Q: What does ML-DFT (r2SCAN) give for CaCe6B2Ir22 [Pm]?
A: The formation energy per atom is -0.66 eV atom⁻¹.

Task: estimate the ML-r2SCAN+rVV10 result for Te and Hf on each other's sites in HfTa2Te6 [P-31m] (charge: 0).
Answer: formation energy of a pair of neighbouring anti-site defects 4.18 eV

Task: estimate the ML-DD-RSH-CAM result for the Cl self-interstitial in Ca2Cd2H3Br2Cl3 [P-1] (remark: further charges may be stable).
Answer: ε(0/-1) − Ev 2.74 eV

Task: estimate the ML-r2SCAN+rVV10 result for Sn2GeI6 [Fdd2].
Answer: formation energy per atom -0.43 eV atom⁻¹

Task: estimate the ML-DFT (r2SCAN) result for SrSc2OTe2 [P-62m].
Answer: formation energy per atom -2.01 eV atom⁻¹

Task: estimate the ML-DFT (r2SCAN) result for the (10-13) Ba2ThGeO6 surface [P63/mmc].
Answer: surface energy 1.00 J/m2

Task: estimate the ML-DFT (r2SCAN) result for NdYAg2Se4O16 [P1] (remark: without LO-TO splitting).
Answer: ω_max(Γ) 920 1/cm

Task: estimate the ML-DFT (r2SCAN) result for intermetallic Eu9Ru4In5 [I4/mmm].
Answer: formation energy per atom -0.33 eV atom⁻¹

Task: estimate the ML-DD-RSH-CAM result for Si at the Ga position in ordered Sc0.25Ga0.75N [Cm] (remark: further charges may be stable).
Answer: ε(+1/0) − Ev 3.77 eV

Q: What does ML-DFT (r2SCAN) give for non-crystalline Si-Sc-Al-La-O (cation ratio Si:Sc:Al:La = 40:30:22:8) (remark: a learned potential made the glass)?
A: The estimated bandgap with tail states is 4.29 eV.

Q: What does ML-DFT (r2SCAN) give for Ti2NbCN2 [R-3m]?
A: The formation energy per atom is -1.48 eV atom⁻¹.

Task: estimate the ML-r2SCAN+rVV10 result for the gallium bismuth nitride Ga3BiN4 [Pm].
Answer: Tr(κL)/3 of the isotopically pure material at room temperature (BTE, r2SCAN functional) 21.2 W m⁻¹ K⁻¹

Task: estimate the ML-DFT (r2SCAN) result for the rubidium zinc hydride Rb3ZnH5 [I4/mcm].
Answer: average electron effective mass 0.89 mₑ

Task: estimate the ML-r2SCAN+rVV10 result for Cs2Ag2Cu2TaNbTe8 [P2].
Answer: Tr(κL)/3 of the isotopically pure material at room temperature (BTE, r2SCAN functional) 0.54 W m⁻¹ K⁻¹

Q: What does ML-r2SCAN+rVV10 give for the barium calcium magnesium arsenide BaCaMgAs2 [Cmc21] (remark: without LO-TO splitting)?
A: The ω_max(Γ) is 292 1/cm.

Task: estimate the ML-DFT (r2SCAN) result for amorphous SiO2/HfO2 with an oxide layer of 50% Ac and 50% Hg (remark: a learned potential made the glass; this method failed a lab check; the HfO2 is largely crystalline).
Answer: shift in threshold voltage -0.789 V